LaPd6Sn (P-6m2) | ML-r2SCAN | smallest principal Drude plasma energy ħω_p: 2.9 eV
Y4GeC2 (Cmcm) | ML-r2SCAN | smallest principal Drude plasma energy ħω_p: 1.1 eV